Values estimated by a neural network for real and hypothetical materials (not calculations)

With ML-r2SCAN+rVV10, we obtain for Cl5Hg2K (P2_1/m, #11) a phonon free energy at 1000 K of -520 meV per atom.
Calculations on Cs2H4Pt (P4_2/mnm, #136) with ML-DFT (r2SCAN) yield a phonon free energy at 1000 K of -229 meV per atom.
With ML-r2SCAN+rVV10, we obtain for AgCd2GaTe4 (Pmn21) a phonon free energy at 1000 K of -530 meV per atom.
With ML-r2SCAN+rVV10, we obtain for BaScAgS3 (Cmcm) a phonon free energy at 1000 K of -406 meV per atom.
With ML-r2SCAN+rVV10, we obtain for AgSe3SrY (Cmcm, #63) a phonon free energy at 1000 K of -481 meV per atom.
Calculations on Ba4InMn3O10 (Pc, #7) with ML-r2SCAN+U yield a phonon free energy at 1000 K of -285 meV per atom.
Calculations on Ba3InLaS6 (R-3c, #167) with ML-r2SCAN+rVV10 yield a phonon free energy at 1000 K of -420 meV per atom.
Calculations on AlCr12Ga3As16 (P-42m) with ML-DFT (r2SCAN) yield a phonon free energy at 1000 K of -356 meV per atom.
Calculations on Al3SbSe3 (Cm, #8) with ML-r2SCAN+rVV10 yield a phonon free energy at 1000 K of -374 meV per atom.
With ML-DFT (r2SCAN), we obtain for BiHfO6Sb (P-31c, #163) a phonon free energy at 1000 K of -248 meV per atom.
Calculations on potassium cadmium trichloride (Pm-3m, #221) with ML-r2SCAN+rVV10 yield a phonon free energy at 1000 K of -507 meV per atom.
With ML-DFT (r2SCAN), we obtain for Ga7S10 (R32, #155) a phonon free energy at 1000 K of -331 meV per atom.
With ML-DFT (r2SCAN), we obtain for KOTe2Zr2 (P4/mmm, #123) a phonon free energy at 1000 K of -421 meV per atom.
With ML-r2SCAN+rVV10, we obtain for BaMg2Se3 (Immm, #71) a phonon free energy at 1000 K of -433 meV per atom.
Calculations on Al2Cd3O12Si3 garnet with ML-DFT (r2SCAN) yield a phonon free energy at 1000 K of -155 meV per atom.
With ML-DFT (r2SCAN), we obtain for PtSbSi (Pbca, #61) a phonon free energy at 1000 K of -356 meV per atom.
Calculations on AlB11CV3 (Cmcm, #63) with ML-DFT (r2SCAN) yield a phonon free energy at 1000 K of -65 meV per atom.
With ML-r2SCAN+rVV10, we obtain for CuNbS4Tl2 (Fddd, #70) a phonon free energy at 1000 K of -469 meV per atom.
Calculations on CuNa2O8Se2 (P-1, #2) with ML-DFT (r2SCAN) yield a phonon free energy at 1000 K of -243 meV per atom.
Calculations on AgBiO8Sc2 (C2/m, #12) with ML-DFT (r2SCAN) yield a phonon free energy at 1000 K of -219 meV per atom.
Calculations on Cr2MgO6 (Pbcn, #60) with ML-DFT (r2SCAN) yield a phonon free energy at 1000 K of -165 meV per atom.
Calculations on Ta6Te (C2/c, #15) with ML-DFT (r2SCAN) yield a phonon free energy at 1000 K of -446 meV per atom.
Calculations on Al3Fe4GdS12 (C2, #5) with ML-r2SCAN+U yield a phonon free energy at 1000 K of -311 meV per atom.
Calculations on CdDyRbSe3 (C2/c, #15) with ML-r2SCAN+rVV10 yield a phonon free energy at 1000 K of -505 meV per atom.
Calculations on Bi2AsRh3Se9 (C2/m) with ML-r2SCAN+rVV10 yield a phonon free energy at 1000 K of -427 meV per atom.
Calculations on calcium iridate (I4/mcm, #140) with ML-DFT (r2SCAN) yield a phonon free energy at 1000 K of -229 meV per atom.
Calculations on C10H13IO5S (P-1, #2) with ML-DFT (r2SCAN) yield a phonon free energy at 1000 K of 24 meV per atom.
With ML-r2SCAN+U+rVV10, we obtain for rhodium(III) bromide (P-1, #2) a phonon free energy at 1000 K of -432 meV per atom.
Calculations on AuBa6In2N2Th (P2_1/c, #14) with ML-DFT (r2SCAN) yield a phonon free energy at 1000 K of -549 meV per atom.
Calculations on ordered Sr0.8Ca0.2Po (I4/mmm, #139) with ML-r2SCAN+rVV10 yield a phonon free energy at 1000 K of -561 meV per atom.
With ML-DFT (r2SCAN), we obtain for CaO9Pt2Sr3 (P6_3/mmc, #194) a phonon free energy at 1000 K of -280 meV per atom.
With ML-DFT (r2SCAN), we obtain for F10O13P3SbSn9 (P-1, #2) a phonon free energy at 1000 K of -296 meV per atom.